Predictions of a model fitted to DFT for possibly hypothetical materials.

Formula	Symmetry	System	Theory	Electron band mass [m0]
K$_3$Pu$_2$S$_6$Tl	R3	-	ML-r2SCAN+rVV10	14.0
ScCeTe2I2	C2/m, No. 12	carriers: electrons	ML-HSE06 with spin-orbit coupling where it matters, over all directions	2.29
Cs15Li2AgSb6	P21	-	ML-r2SCAN+rVV10	0.35
As$_2$O$_{12}$Si$_4$Zn	C2	-	ML-r2SCAN+U	1.79
B2Te3	Pnma	carriers: electrons	ML-HSE06 with spin-orbit coupling where it matters, over all directions	0.48
ScHfWO6	P42nm	-	ML-r2SCAN+U	3.3
ordered Cs$_{1.5}$K$_{0.5}$AgP	Pm	-	ML-r2SCAN+rVV10	0.42
AgS$_3$SnY	Pnma	-	ML-r²SCAN	0.69
AlFeMoO$_6$	P1	-	ML-r²SCAN	7.1
Ag$_3$As$_2$O$_{14}$Sb$_3$	P2$_1$/c	-	ML-r²SCAN	0.33
BeLi$_3$O$_{16}$P$_4$	Pm	-	ML-r2SCAN+U	9.8
Mg5ZnN4	Pmmn	-	ML-r²SCAN	0.214
NiO$_6$RuY$_2$	P2$_1$/c	-	ML-r2SCAN+U	4.5
AgCl$_8$Ge$_2$LiSi	P$\bar{3}$m1	-	ML-r2SCAN+rVV10	0.71
K2Sr2MoS6	C2/m	-	ML-r²SCAN	1.63
As$_4$CrLi$_4$Mn$_3$O$_{16}$	Pm	-	ML-r2SCAN+U	0.60